Machine-learning estimates, not calculations

crystal & functional & work of separation [J/m²] \\
\hline
Pnma BaH2(100) on C2/m PaOBr3(10-1) & ML-r2SCAN+rVV10 & 0.66 \\
tetragonal CaMoO4 (001) deposited on SiO2 (001) (P41212) & ML-r2SCAN+rVV10 & 2.13 \\
R-3m CuGaO2(01-12) on Fd-3m ZnGa2O4(100) & ML-r2SCAN+rVV10 & 1.73 \\
P4/nmm CuMnAs(001) on Im-3m Li(100) & ML-r2SCAN+rVV10 & 2.06 \\